Formula  Symmetry  Method  Result
BeK2GeO4  I-4  ML-DFT-r2SCAN  r²SCAN bandgap excluding SOC 4.92 eV
SrLa2O4  R-3m  ML-r2SCAN+rVV10 shifted to the HSE06 gap  optical absorption edge at 1 μm⁻¹ (direct transitions only) 5.23 eV
Fe15Si9Ni15Os  P63mc  ML-DFT-r2SCAN  SOC-corrected formation energy -0.29 eV atom⁻¹
Nb6ScSb2  R3m  ML-DFT-r2SCAN  visible transmittance T_vis at a film thickness of 10 nm 18.2 %